Output of a DFT surrogate for materials that may not exist (not first-principles results)

Task: estimate the ML-DFT-r2SCAN result for Mg<sub>3</sub>Sr<sub>2</sub> [Immm, orthorhombic].
Answer: lowest unscreened intraband plasma energy over electric-field directions 3.45 eV

Task: estimate the ML-DFT-r2SCAN result for Hf2Zn3In3 [Pmmm].
Answer: lowest unscreened intraband plasma energy over electric-field directions 5.01 eV

Task: estimate the ML-DFT-r2SCAN result for Sn<sub>3</sub>Ir<sub>2</sub>Zr<sub>3</sub> [P-62m, hexagonal].
Answer: lowest unscreened intraband plasma energy over electric-field directions 3.20 eV

Q: What does ML-DFT-r2SCAN give for Zn<sub>3</sub>WZr<sub>4</sub> [P4/mmm, tetragonal]?
A: The lowest unscreened intraband plasma energy over electric-field directions is 2.25 eV.